Estimates, from a fitted model

Columns: ML-estimated relative permittivity; ML-estimated volume per atom [Å³ per atom]; ML-estimated high-frequency dielectric constant
Gd₆Ge₃O₁₄ReTe₃, 16.3 16.04 5.1
Sr₂CaSi₂S₇, 10.0 23.7 4.56
Mn₃Fe₂O₈, 15.7 10.59 6.0
K₂SnH₂SCl₄, 10.0 24.4 3.30
K2MgZrO4, 12.9 14.01 3.31
Cs₂Mo₂Rb₄Na₄O₁₅, 8.1 18.00 2.86
Ca2NiSi2O7, 11.4 12.57 2.83
AgBiWSO8, 27.4 13.46 4.45
LaVS₄, 14.2 22.8 7.2
Bi₂.₄Ti₀.₆O₄, 83 15.12 6.6
CaSi₂Fe₂O₈, 10.3 11.95 3.38
Co₃Mo₅W₅O₂₆, 19.0 10.94 6.6
Ba2Mg0.94Zn0.06MoO6, 20.3 13.19 4.49
AgLi₆O₂N₂H₅S, 6.9 10.86 2.89
SrSiSnO₅, 14.5 12.93 3.17
PbTi₀.₇₉Hf₀.₂₁O₃ [P4mm], 158 13.16 5.7